A fitted model's guesses for materials that may not exist

ML-r²SCAN+rVV10 predicts that a-Si–Ti–Ge–B–O (16.9 at.% Si, 7.1 at.% Ti, 6.4 at.% Ge, 3.4 at.% B and 66.1 at.% O) (remark: a learned potential made the glass) has a mass per unit volume of 2.7 g cm⁻³. ML-r²SCAN+rVV10 with HSE06 band edges gives Fm$\bar{3}$m NaCl(100) grown on Pn$\bar{3}$m SiC$_2$N$_4$(100) a valence band offset E$_v$(film) − E$_v$(substrate) of -0.9 eV. ML-r2SCAN meta-GGA gives Zr$_3$Sc$_{10}$Al$_2$In$_3$Ga$_6$ (P4/mmm) an unscreened plasma frequency of 2.2 eV. ML-HSE06 on a learned potential's paths gives O vacancy diffusion in ordered Rb$_{0.5}$Li$_{0.5}$NO$_3$ (P2$_1$) (ion charge: -2, path: the easiest) an activation barrier for hopping of 0.5 eV. ML-r²SCAN+rVV10 predicts that ZrSn$_2$Pb$_2$S$_6$ (I$\bar{4}$2m) has an E$_f$ of -0.9 eV/atom. ML-r2SCAN meta-GGA gives Zn3Ga on amorphous SiO2 (remark: a learned potential made the glass; this method failed a lab check) a Φ$_m$,eff of 4.1 eV. ML-r²SCAN+rVV10 predicts that a-GeSbTe (atomic ratio Ge:Sb:Te = 8:12:80) (remark: a learned potential made the glass) has a Young's modulus E of 20 GPa. ML-r²SCAN+rVV10 predicts that a-Hf–P–O (24.4 at.% Hf, 7.7 at.% P and 67.9 at.% O) (remark: a learned potential made the glass) has a formation energy per atom of -3.4 eV/atom. ML-r²SCAN+rVV10 predicts that a-BTeSe (atomic ratio B:Te:Se = 41:21:38) (remark: a learned potential made the glass) has a Young's modulus E of 30 GPa. ML-HSE06 hybrid DFT predicts that Zn$_2$(BH$_4$)(NH$_2$) (R32) has an ε$_{inf}$ of 2.9. ML-r2SCAN meta-GGA gives the Cd–Se antisite pair in ordered Zn$_{0.75}$Cd$_{0.25}$Se (P2$_1$/c) (charge: 0) a formation energy of a close antisite pair of 4.7 eV. ML-HSE06 hybrid DFT predicts that IrNiF5 (P-1) has an ε$_{inf}$ of 2.8. ML-RPBE gives the (010) surface plane of ScCoGa$_2$ (Cmcm) a DFT (RPBE) adsorption energy for S* of -2.1 eV. ML-r²SCAN+U predicts that BiCoSeO$_6$ (P$\bar{3}$1c) has an electron band mass of 1.0 mₑ. ML-r²SCAN+rVV10 predicts that a-CaGeS (atomic ratio Ca:Ge:S = 16:49:35) (remark: a learned potential made the glass) has a mass per unit volume of 3.8 g cm⁻³. ML-r2SCAN meta-GGA gives the (100) surface plane of Na$_2$Nd$_4$O$_2$Cl$_9$ (P2$_1$/m) (from the bulk band edges) (remark: 4f levels left out) a VBM depth below vacuum of 3.1 eV.